Rough figures, taken from calculations and perturbed at random.

Entry for the Al_Hf-F_i associate in monoclinic HfO2 (remark: Al_Hf–F_i(0) can rearrange into a lower defect; Al_Hf–F_i can rearrange into a lower defect; the host may rearrange around F_i(0); F_i can rearrange into a lower defect): approximate HSE06 E_bind (neutral defects, > 0 is attractive) = about 1.83 eV.
The approximate r2SCAN number for the partition energy in Si0.5Ge0.5 relative to Si of a substitutional Zn impurity (Ge or Si site) at the Si0.5Ge0.5-on-Si(111) interface (1.95 × 10¹⁴ atoms per square centimeter) (remark: the alloy is an ordered stand-in) is about -0.5 eV.
Approximate r2SCAN puts the energy with respect to the main interfacial site when replacing Ge in the first atomic layer of germanium for an interfacial Bi_Ge or Bi_Si defect in the Ge/Si(110) heterostructure (1.59 × 10¹⁴ atoms per square centimeter) at 0.01 eV.
For reference, the approximate HSE06 + spin-orbit coupling band offset CBM(second layer) − CBM(first layer) for the zinc telluride/AlAs0.25Sb0.75 heterojunction grown on GaSb(110) (remark: this method failed a lab check: barrier for electrons) is 0.0 eV.
The solute-vacancy binding energy (positive when binding is favorable) that approximate r2SCAN assigns to V_Ni-mediated Ga_Ni diffusion in Ni is 0.15 eV.
